These calculated values have been blurred a little, so none is exact

monoclinic HZO in Pc, O self-interstitial neighboring a F-for-O substitution (O_{i}–F_{O}), an ordered alloy
functional: approximate HSE06
remark: F_O–O_i(-1) has rearranged away from the named sites
complex binding energy (> 0 is attractive) for F_{O}^{•} + O_{i}′′ → (F_{O}-O_{i})′: 0.76 eV

monoclinic hafnium oxide, H interstitial neighboring a Nb-for-Hf substitution (H_{i}–Nb_{Hf})
functional: approximate HSE06
complex binding energy (> 0 is attractive) for Nb_{Hf}^{•} + H_{i}^{•} → (Nb_{Hf}-H_{i})^{••}: 0.14 eV

corundum alumina, diffusion of Al-site Zr via Al vacancies, charge state -2
functional: approximate HSE06
migration energy (Em) for three-dimensional transport: 3.09 eV

silicon, Te at a substitutional site neighboring S at a substitutional site (Te_{Si}–S_{Si})
functional: approximate HSE06
complex binding energy (> 0 is attractive) for S_{Si}^{×} + Te_{Si}^{×} → (S_{Si}-Te_{Si})^{×}: 1.6 eV